1. HfNi2Ga on gallium nitride (10-10): ML-r²SCAN with HSE06 band edges (remark: this method failed a lab check) n-type Schottky barrier 0.79 eV
2. Pt5Ga3 on germanium(110): ML-r²SCAN with HSE06 band edges (remark: this method failed a lab check) n-type Schottky barrier 0.63 eV
3. HfMo2 on silicon(001), with segregated Hf: ML-r²SCAN with HSE06 band edges (remark: this method failed a lab check) n-type Schottky barrier 0.31 eV
4. BeCu on c-BN(001): ML-r²SCAN with HSE06 band edges (remark: this method failed a lab check) n-type Schottky barrier 3.09 eV
5. VIr3 on gallium arsenide (001): ML-r²SCAN with HSE06 band edges (remark: this method failed a lab check) n-type Schottky barrier 0.63 eV
6. hafnium diboride on AlGaN2(0001): ML-r²SCAN with HSE06 band edges (remark: this method failed a lab check) n-type Schottky barrier 2.40 eV
7. Pd3P on GaN(0001): ML-r²SCAN with HSE06 band edges (remark: this method failed a lab check) n-type Schottky barrier 1.16 eV
8. Pt7Cu on CdZnTe2(001): ML-r²SCAN with HSE06 band edges (remark: this method failed a lab check) n-type Schottky barrier 0.78 eV